Approximate values from a learned model for materials that may not exist (not calculations):

| Formula | Method | Remark | Mass density [g/cm3] |
|---|---|---|---|
| amorphous Li32S42Te26 | ML-r2SCAN+rVV10 | a learned potential made the glass | 3.91 |
| amorphous iron-strontium-silicon-boron alloy (54 at.% Fe, 23 at.% Sr, 10 at.% Si and 13 at.% B) | ML-r2SCAN | a learned potential made the glass | 4.96 |
| amorphous Ge49Se34Sb17 | ML-r2SCAN+rVV10 | a learned potential made the glass | 5.15 |
| amorphous La56Zr44 oxide | ML-r2SCAN+rVV10 | a learned potential made the glass | 5.92 |
| a-Hf21.7La12.5B2.6O57.5N5.7 | ML-r2SCAN+rVV10 | a learned potential made the glass | 7.92 |
| amorphous Zr30Sr24Ti24W22 oxide | ML-r2SCAN+rVV10 | a learned potential made the glass | 5.18 |
| amorphous Ni43Zn37Hf20 oxide | ML-r2SCAN+rVV10 | a learned potential made the glass | 6.83 |
| amorphous zinc-tellurium-selenium (40 at.% Zn, 21 at.% Te and 39 at.% Se) | ML-r2SCAN+rVV10 | a learned potential made the glass | 5.07 |
| amorphous Sn57As30Zn13 oxide | ML-r2SCAN+rVV10 | a learned potential made the glass | 5.76 |
| a-(Ti0.63Si0.37)O2 | ML-r2SCAN+rVV10 | a learned potential made the glass | 3.13 |
| a-Si22Al14.1Y7.9O13.4N42.5 | ML-r2SCAN+rVV10 | a learned potential made the glass | 3.53 |
| amorphous iron-phosphorus (23 at.% Fe and 77 at.% P) | ML-r2SCAN | a learned potential made the glass | 4.47 |
| amorphous In76Mg24 oxide | ML-r2SCAN+rVV10 | a learned potential made the glass | 6.22 |
| amorphous Si42Al23B20Ge15 oxide | ML-r2SCAN+rVV10 | a learned potential made the glass | 2.52 |
| amorphous Sn65Zn25Ge10 oxide | ML-r2SCAN+rVV10 | a learned potential made the glass | 6.22 |
| amorphous Ta77Si12La11 oxide | ML-r2SCAN+rVV10 | a learned potential made the glass | 6.84 |